ML estimates for known or invented materials (not simulated directly):

We ran ML-r2SCAN+rVV10 on I$\bar{4}$2d CdGeAs$_{2}$ (100)/P6$_{3}$/mmc MoSe$_{2}$ (0001) (remark: this method failed a lab check) and found that its work of separation is 0.3 J/m².
We ran ML-r2SCAN+U on Sr$_{3}$Mn$_{2}$RhO$_{9}$ [P$\bar{3}$m1, trigonal] and found that its bulk modulus is 173 GPa.
When the Mo (110)/α-In$_{2}$Se$_{3}$ monolayer (tetrahedral In down) contact is calculated with ML-r2SCAN+rVV10 with HSE06 band edges (remark: this method failed a lab check), the electron barrier is 0.5 eV.
When the GaP$_{0.25}$As$_{0.75}$/Ga$_{0.6875}$In$_{0.3125}$As interface, strained to AlAs$_{0.75}$P$_{0.25}$ (001) is calculated with ML-HSE06 + spin-orbit coupling (remark: this method failed a lab check), the electron barrier from the first layer into the second is -0.4 eV.
We ran ML-r2SCAN meta-GGA on a Ti$_{3}$Ta gate electrode on a-HfO$_{2}$, with 4.5 O/nm² at the interface (remark: a learned potential made the glass) and found that its unrelaxed work of separation is 3.8 J/m².
When CsSnPS$_{4}$ [P2$_{1}$/c, monoclinic] (at 300 K) is calculated with ML-r2SCAN meta-GGA, the isotopically pure lattice thermal conductivity is 0.3 W/(m K).
When a-Nb$_{0.8}$Zr$_{0.2}$O$_{2.4}$ deposited on WS$_{2}$ monolayer is calculated with ML-r2SCAN with hybrid band edges (remark: a learned potential made the glass; this method failed a lab check), the electron barrier is 0.1 eV.
When monolayer MoSSe (S side down) on Al(100) is calculated with ML-r2SCAN+rVV10 with HSE06 band edges (remark: this method failed a lab check), the electron barrier is 0.4 eV.
When Na$_{4}$CdHg$_{3}$Sb$_{4}$S$_{12}$ [C2/c, monoclinic] is calculated with ML-HSE06 hybrid DFT, the electronic permittivity is 6.2.
We ran ML-r2SCAN meta-GGA on amorphous Mo76Si9Sc15 (remark: a learned potential made the glass) and found that its density is 8.1 g/cm³.
We ran ML-r2SCAN+U on Mg15CoO16 [Amm2] and found that its hole mass is 13 m_e.
We ran ML-r2SCAN meta-GGA on the Rh(Zn) alloy at 700 K and found that its free energy of segregation to grain boundaries is -0.2 eV.
We ran ML-r2SCAN+rVV10 on SrLaCuTeSe$_{2}$ [Cmcm, orthorhombic] and found that its electron effective mass is 0.8 m_e.
We ran ML-r2SCAN+rVV10 on Ag$_{37}$Se$_{63}$ glass (at.%) (remark: a learned potential made the glass) and found that its formation energy is 0.0 eV/atom.
We ran ML-r2SCAN with hybrid band edges on a-Y$_{0.5}$B$_{0.5}$O$_{0.33}$N$_{0.78}$ deposited on 4H-SiC (remark: a learned potential made the glass; this method failed a lab check) and found that its electron barrier is 0.3 eV.
When the AlP$_{0.625}$As$_{0.375}$/Si interface, strained to GaAs (110) is calculated with ML-HSE06 + spin-orbit coupling (remark: this method failed a lab check), the electron barrier from the first layer into the second is -0.2 eV.
We ran ML-r2SCAN+rVV10 with HSE06 band edges on the Fm$\bar{3}$m Co$_{2}$MnSi (110)/R$\bar{3}$ ZnSnF$_{6}$ (01$\bar{1}$2) interface (remark: this method failed a lab check) and found that its electron barrier is 0.6 eV.
We ran ML-r2SCAN+rVV10 on the Ga (010)/α-In$_{2}$Se$_{3}$ monolayer (tetrahedral In down) contact and found that its unrelaxed work of separation is 0.5 J/m².
We ran an ML model of an optimally tuned hybrid with spin-orbit coupling on Sc$_{2}$TiPt$_{3}$SnSb$_{2}$ [I$\bar{4}$m2, tetragonal] and found that its estimated band gap is 0.8 eV.
When YAs on ZnO (0001) is calculated with ML-r2SCAN with HSE06 band edges (remark: this method failed a lab check), the electron barrier is -0.6 eV.
When a dilute Si solute in fcc copper is calculated with ML-r2SCAN meta-GGA, the heat of solution from its element is -0.2 eV.
We ran ML-r2SCAN+rVV10 with HSE06 band edges on the Ga$_{\mathrm{Cd}}$ defect in CaCd$_{4}$S$_{5}$ [R3m, rhombohedral] (remark: further charges may be stable) and found that its transition level above valence band (+1/0) is 2.4 eV.
When AgGaTeS [Cc, monoclinic] is calculated with ML-r2SCAN and r2SCAN+rVV10, the electronic permittivity is 8.
We ran ML-r2SCAN meta-GGA on the (11-26) surface of Co4Mg7Sn2 [R-3m] and found that its adsorption energy of NH3 by r2SCAN is -0.9 eV.
We ran ML-r2SCAN meta-GGA on TaIr12In3B2 [P-1] and found that its bulk modulus is 271 GPa.
We ran ML-r2SCAN+rVV10 with HSE06 band edges on P42/mnm RuO2(110) on R-3m Bi2Se3(0001) (remark: this method failed a lab check) and found that its electron barrier is -0.3 eV.
When the Ru-terminated RuSi (111)–Sb (0001) interface is calculated with ML-r2SCAN+rVV10 (remark: this method failed a lab check), the work of separation is 1.4 J/m².
We ran ML-r2SCAN meta-GGA on Ta$_{2}$O$_{5}$–HfO$_{2}$–BaO glass (24.2 mol% Ta$_{2}$O$_{5}$, 41 mol% HfO$_{2}$, 34.8 mol% BaO) (remark: a learned potential made the glass) and found that its static dielectric constant is 16.
We ran ML-r2SCAN+rVV10 on the (21$\bar{3}$1) surface of AlZr$_{6}$Br$_{12}$ [R$\bar{3}$, rhombohedral] and found that its work function is 3.7 eV.
When Pb$_{2}$N$_{2}$ClF [R$\bar{3}$m, rhombohedral] is calculated with ML-r2SCAN+rVV10, the bulk modulus is 42 GPa.
We ran ML-r2SCAN+rVV10 on the (131) surface of K$_{2}$HgCl$_{4}$ [Cmmm, orthorhombic] and found that its ionization potential is 6.6 eV.
We ran ML-r2SCAN with HSE06's shift on SiO$_{2}$–MgO–HfO$_{2}$ glass (37 mol% SiO$_{2}$, 33 mol% MgO, 30 mol% HfO$_{2}$) (remark: a learned potential made the glass; this method failed a lab check) and found that its estimated Tauc gap is 6.0 eV.